crystal & symmetry & theory & plasma energy ħω_p [eV] \\
\hline
La4As2PtS & P2/m & ML-r²SCAN+rVV10 & 2.33 \\
TiCrIr6 & P4/mmm & ML-r2SCAN meta-GGA & 5.39 \\
VPd5Ag4 & C2/m & ML-r2SCAN meta-GGA & 3.43 \\
Ti4RhCo3 & C2/c & ML-r2SCAN meta-GGA & 3.07 \\
In3SbPdAu5 & P-3m1 & ML-r2SCAN meta-GGA & 6.17 \\
Ba4La4Zn9Pd9 & F-43m & ML-r2SCAN meta-GGA & 2.31 \\
ScZnAlGe2 & P3m1 & ML-r2SCAN meta-GGA & 2.34 \\
PdRu2 & C2/m & ML-r2SCAN meta-GGA & 5.71 \\